Estimated by a model fitted to DFT

{"formula": "monoclinic ZrO2", "case": "N at an O site next to a Fe atom at an interstitial site", "xc": "estimated HSE06", "energy lowering upon pairing, N_O(-1) + Fe_i(+2) → N_O–Fe_i(+1) [eV]": 1.23}
{"formula": "HfZrO4", "sg": "Pc", "case": "nearest-neighbour pair of Zn on the Zr sublattice and B at a site normally held by Hf, an ordered alloy", "xc": "estimated HSE06", "association energy for B_Hf(0) + Zn_Zr(-1) → B_Hf–Zn_Zr(-1) [eV]": 1.13}
{"formula": "4H-SiC", "sg": "P63mc", "case": "vacancy left by a missing C atom adjacent to Ni at an interstitial site", "xc": "surrogate HSE06", "remark": "shallow levels aren't counted", "transition level above valence band (+1/0) [eV]": 1.51}
{"formula": "wurtzite BeO", "case": "+6 state of diffusing W interstitials", "xc": "ML-predicted HSE06", "migration energy [eV]": 3.63}
{"formula": "In0.5Ga0.5As, with In and Ga in alternate (001) planes (the real alloy is mostly random)", "case": "As on Ga's site next to Cl on As's site", "xc": "ML-estimated HSE06", "binding energy (positive if they attract) (As_Ga(0) + Cl_As(0) → As_Ga–Cl_As(0)) [eV]": 1.37}
{"formula": "LaAlO3", "sg": "R-3c", "case": "Ca on interstitial sites, q = +2, rhombohedral", "xc": "estimated r2SCAN", "diffusion barrier [eV]": 1.55}
{"formula": "cubic Y2O3", "sg": "Ia-3", "case": "interstitial beryllium paired with an O_i interstitial", "xc": "ML-HSE06", "binding energy, neutral complex from neutral partners [eV]": 6.16}
{"formula": "CdTe", "sg": "F-43m", "case": "+2 state of diffusing He interstitials, zinc-blende", "xc": "estimated r2SCAN", "migration barrier [eV]": 0.67}